Approximate values from a learned model for materials that may not exist (not calculations):

## NbY on amorphous HfO2 with 4.5 O/nm² between them
ML-r²SCAN results
remark: a learned potential made the glass; this method failed a lab check
effective gate work function φm,eff: 3.34 eV

## V4CrCo (space group P4/mmm)
ML-r²SCAN results
free-carrier plasma frequency: 4.48 eV